Estimates, from a fitted model

For each compound: ML-estimated dielectric constant; ML-estimated highest phonon frequency [cm^-1]; ML-estimated forbidden gap [eV]
lithium metathiogermanate | 7.6, 473, 3.26
Ga0.5Sc0.5N [P63mc] | 16.6, 697, 3.59
Fe<sub>2</sub>Gd<sub>2</sub>H<sub>2</sub>O<sub>7</sub> | 21.3, 1551, 2.33
AgFO2 | 7.8, 829, 1.64
PrSbO₄ | 15.1, 737, 3.75
CuGe<sub>2</sub>O<sub>7</sub>Sr<sub>2</sub> | 8.8, 886, 2.98
TbLu2VSn3O13 | 17.3, 823, 3.19
Cs0.97K0.03F | 8.0, 155, 9.76
TiTe2O8 | 23.3, 902, 3.11
SmScB₂O₆ | 13.1, 1275, 6.01
BeGd<sub>2</sub>MnO<sub>5</sub> | 18.4, 866, 3.62
Li<sub>1.8</sub>Na<sub>1.2</sub>SbB<sub>0.059</sub>O<sub>4.089</sub> | 10.3, 763, 4.23
Al<sub>3</sub>Er<sub>2</sub>P<sub>5</sub> | 16.1, 424, 1.56
Ta3TeH3O9 | 32.7, 2076, 2.68
Ag<sub>3</sub>BrO<sub>4</sub>Te | 9.5, 630, 1.83
DyNbO<sub>6</sub>Ti | 27.0, 867, 3.62